| Compound | Symmetry | Functional | Energy width ΔE of the hyperbolic window [eV] |
|---|---|---|---|
| EuTiSe3 | #62 | ML-r2SCAN meta-GGA | 0.00 |
| NiZn5 | #65 | ML-r2SCAN meta-GGA | 0.00 |